These calculated values have been blurred a little, so none is exact.

For the three-dimensional diffusion barrier (upper limit) for interstitial Be diffusion in wurtzite ZnO (P63mc, +2 charge state), the approximate r²SCAN value is about 1.47 eV.
The entry for interstitial S diffusion in rutile GeO2 (P42/mnm, neutral) records the approximate r²SCAN three-dimensional diffusion barrier (upper limit) as 1.56 eV.
The value we adopt for the approximate r²SCAN upper bound on the migration barrier in the (0 0 1) plane of interstitial H diffusion in ordered crystalline ZnGaInO4 (P2/m, +1 charge state) is about 0.55 eV.
For interstitial Zn diffusion in zircon-type HfSiO4 (I41/amd, neutral), the approximate r²SCAN three-dimensional diffusion barrier (upper limit) is about 1.57 eV.
The entry for interstitial W diffusion in ordered ferroelectric Hf0.5Zr0.5O2 (Pc, +6 charge state) (remark: r2SCAN's barrier changed by -1.08 eV from the smaller supercell to the larger, so it may not be converged in the cell's size; In r2SCAN a form with the displaced host atom further from the guest, or the host further rearranged, lies up to 0.8 eV below the lowest compact form; The r2SCAN search in 96 sites also met a path whose top is at only about 2.0 eV) records the approximate r²SCAN three-dimensional diffusion barrier (upper limit) as 4.49 eV.
We report the approximate r²SCAN three-dimensional diffusion barrier (upper limit) for Ta migration by the interstitial mechanism in HfO2 (P21/c, monoclinic, charge +5) as 2.50 eV.
Approximate r²SCAN three-dimensional diffusion barrier (upper limit) for Ar migration by the interstitial mechanism in HfSiO4 (I41/amd, zircon-type, charge 0): about 2.78 eV.
Evaluating the upper bound on the migration barrier in the (0 1 0) plane for Mg migration by the interstitial mechanism in HfZrO4 (Pc, ordered ferroelectric, charge +2) with approximate r²SCAN gives 2.7 eV.
For interstitial Cu diffusion in α-quartz SiO2 (P3221, +1 charge state), the three-dimensional diffusion barrier (upper limit) at the approximate r²SCAN level of theory is 0.3 eV.
Property: three-dimensional diffusion barrier (upper limit); system: interstitial Ti diffusion in monoclinic HfO2 (P21/c, +2 charge state) (remark: If the spin changes on the way, to 2 unpaired electrons, the barrier in r2SCAN could be as low as 2.66 eV; If the spin changes on the way, to 2 unpaired electrons, the barrier in HSE06 could be as low as 2.61 eV); approximate r²SCAN value: 3.1 eV.
Note that the approximate r²SCAN three-dimensional diffusion barrier (upper limit) for B migration by the vacancy mechanism in SiC (P63mc, 4H, on C's site, paired with a vacancy of C, charge -1) is 4.46 eV.
This section concerns As migration by the interstitial mechanism in SnO (P4/nmm, tetragonal, charge -1), whose three-dimensional diffusion barrier (upper limit) in approximate r²SCAN is about 1.27 eV.
This section concerns interstitial Fe diffusion in β-Ga2O3 (C2/m, +3 charge state, unpaired electrons: 5), whose three-dimensional diffusion barrier (upper limit) in approximate r²SCAN is 1.71 eV.
Within approximate r²SCAN, the three-dimensional diffusion barrier (upper limit) for C migration by the interstitial mechanism in LaAlO3 (R-3c, rhombohedral, charge +4) comes to 2.33 eV.
Question: For interstitial Cl diffusion in rutile TiO2 (P42/mnm, +1 charge state), what is the three-dimensional diffusion barrier (upper limit) in approximate r²SCAN? Answer: 0.91 eV.
This section concerns diffusion of the Sn_Ru-V_Ru complex in hcp Ru (P63/mmc), whose three-dimensional diffusion barrier (upper limit) in approximate r²SCAN is about 2.82 eV.
The three-dimensional diffusion barrier (upper limit) for interstitial Cu diffusion in monoclinic ZrO2 (P21/c, +1 charge state), according to approximate r²SCAN, is 2.4 eV.
Next is Co migration by the interstitial mechanism in AlN (P63mc, wurtzite, charge +1, unpaired electrons: 2), where approximate r²SCAN puts the three-dimensional diffusion barrier (upper limit) at about 2.60 eV.
